| Compound | Symmetry | Method | Position of the lowest plasmon resonance [eV] |
|---|---|---|---|
| Ge₈Au₂In₃ | Cmmm | ML-r2SCAN | 14 |